Properties predicted by machine learning for real and hypothetical materials (not first-principles results):

K4As7P7I11Br11 (P2/c) by ML-r2SCAN+rVV10 → mean electron mass 0.89 m_e